Estimated by a model fitted to DFT

crystal	space group	system	theory	remark	result
cubic Y2O3	Ia-3	nearest-neighbor pair of a K interstitial and substitutional B on the Y sublattice	estimated HSE06	-	complex binding energy, B_Y(-1) + K_i(+1) → B_Y–K_i(0) 1.1 eV
diamond cubic Si	Fd-3m	nearest-neighbor pair of chlorine at a silicon site and bismuth at a silicon site	ML-HSE06	shallow levels aren't counted	thermodynamic +1/0 level above the valence band 0.73 eV
monoclinic HfO2	P21/c	nitrogen replacing an oxygen atom next to substitutional phosphorus on the oxygen sublattice	ML-predicted HSE06	shallow levels aren't counted	+8/+6 level, VBM-referenced 0.44 eV
wurtzite GaN	-	I replacing a N atom beside Ge replacing a Ga atom	ML-predicted HSE06	shallow levels aren't counted	ε(+3/+1) referenced to the valence band edge 2.17 eV
ZnTe	F-43m	Be_Zn–V_Zn complex, q = -2, zinc-blende	estimated r2SCAN	-	migration energy 1.48 eV
β-Ga2O3	-	Li on the Ga sublattice next to Mn occupying one Ga site	estimated HSE06	-	complex binding energy with E_F at the conduction band's bottom -0.87 eV
orthorhombic Si2N2O	-	Hf on the Si sublattice adjacent to C occupying one O site	ML-estimated HSE06	-	binding energy of the pair in charge state +1 0.29 eV
diamond-cubic Ge	-	complex of a Ca_Ge substitution and an O_Ge substitution	ML-HSE06	-	equilibrium binding energy at mid-gap 2.65 eV
Hf0.5Zr0.5O2 in hafnia's polar orthorhombic form, with Hf and Zr in alternate (001) planes	-	single Ge atom replacing Hf as a nearest neighbour of substitutional Sc on the Zr site	ML-HSE06	shallow levels aren't counted	energy of the +1/0 transition above the valence band top 0.63 eV
bulk 2H-MoS2	-	P occupying one S site paired with Se substituting for S at nearest-neighbour distance	ML-estimated HSE06	-	binding energy of the neutral pair -0.04 eV
α-quartz SiO2	-	complex of tellurium substituting for oxygen and an extra, interstitial oxygen atom	ML-predicted HSE06	shallow levels aren't counted	transition level below conduction band (+1/0) 5.33 eV
ZrSiO4	I41/amd	complex of a Nb atom occupying a Zr site and a vacant Si site	estimated HSE06	shallow levels aren't counted	transition level above valence band (-3/-4) 5.35 eV
zinc-blende GaSb	-	Al_Ga-O_Sb complex	ML-HSE06	-	binding energy (positive if they attract) (Al_Ga(0) + O_Sb(+1) → Al_Ga–O_Sb(+1)) 0.43 eV
4H-SiC	P63mc	complex of Re occupying one Si site and a single As atom replacing Si at nearest-neighbour separation	surrogate HSE06	-	binding energy of the +3 complex -0.91 eV
h-BN	P63/mmc	Re substituting for B adjacent to Cl substituting for N	surrogate HSE06	-	charge-conserving binding energy for Cl_N(+2) + Re_B(+1) → Cl_N–Re_B(+3) -0.85 eV
rutile SnO2	P42/mnm	nearest-neighbor pair of W at a Sn site and a F atom occupying an O site	estimated HSE06	-	binding energy at E_F = mid-gap -0.74 eV